Properties predicted by machine learning for real and hypothetical materials (not first-principles results):

1. monoclinic Mn6(La3O10)(La2O7)2 (P21/m): ML-r2SCAN+U DOS at E_F 0.19 per eV per atom
2. tetragonal Ni7PtSb2 (I4/mmm): ML-r²SCAN DOS at E_F 0.8 per eV per atom